* Pt5Ti3 (#72), Pt/Ti site exchange, charge: 0: ML-r2SCAN formation energy of a close antisite pair 1.49 eV
* titanium aluminide (#83), Ti/Al site exchange, charge: 0: ML-r2SCAN formation energy of a close antisite pair 1.52 eV
* Hf7Ni6O48Zr14 (#1), Ni/Zr site exchange, charge: 0: ML-r2SCAN formation energy of a close antisite pair 1.25 eV
* AlGa6Ti (#21), Ga/Ti site exchange, charge: 0: ML-r2SCAN formation energy of a close antisite pair 1.66 eV